Output of a DFT surrogate for real and hypothetical materials (not calculations)

Within ML-r²SCAN, a (10-17) slab of Gd-V compound GdV3 (R-3m) is found to have a surface energy of 1.51 J/m2. Within ML-r²SCAN, the (010) surface of NaSr3SiS3 (Pban) is found to have a surface energy of 0.41 J/m2. Within ML-r²SCAN, a (1 0 0) slab of Cr2Si (chromium silicide) (P4_2/mnm) is found to have a surface energy of 1.95 J/m2. Within ML-r²SCAN, a (0 1 0) slab of triclinic silver dimolybdate is found to have a surface energy of 0.31 J/m2. Within ML-r²SCAN, a (0 1 1) slab of Hf3As (hafnium arsenide) (Pnma) is found to have a surface energy of 1.95 J/m2. Within ML-r²SCAN, the (310) surface of HgMn2Se3 (Cmc21) is found to have a surface energy of 0.33 J/m2. A (0 0 1) slab of Ge2 O1 Sb3 (C2/m) was studied in ML-r²SCAN, where its surface energy equals 0.13 J/m2. A (2 1 1) slab of Sc3TaB6 (scandium tantalum boride) (Amm2) was studied in ML-r²SCAN+rVV10, where its surface energy equals 2.87 J/m2. Within ML-r²SCAN+rVV10, the (011) surface of Li2ZnSnS4 (Pc) is found to have a surface energy of 0.52 J/m2. Within ML-r²SCAN, the (01-13) surface of CaMnZnP2 (P3m1) is found to have a surface energy of 0.81 J/m2. A (1 0 0) slab of Zr4Cd2O (zirconium cadmium oxide) (Fd-3m) was studied in ML-r²SCAN+rVV10, where its surface energy equals 1.69 J/m2. The (241) surface of VCo2Bi6I6 (Cmme) was studied in ML-r²SCAN+D4, where its surface energy equals 0.19 J/m2.